Learned estimates of DFT results for materials that may not exist (not calculations)

1. 3C-silver, S in dilute solid solution: ML-DFT (r2SCAN) solution enthalpy referenced to the pure solute element 0.4 eV
2. orthorhombic Ca1 H1 I1 O1 (space group Pbcn, no. 60): ML-r2SCAN+rVV10 conduction-band effective mass 0.4 m_0
3. cubic Na3 O3 Sb1 (space group I-43m, no. 217), substitutional N impurity at the O site: ML-r2SCAN with HSE06 band edges (remark: further charges may be stable) (−1/0) thermodynamic transition level above the valence band edge 2.0 eV
4. Ti3AlGeSi4 (space group I41/amd): ML-DFT (r2SCAN) incompressibility 136 GPa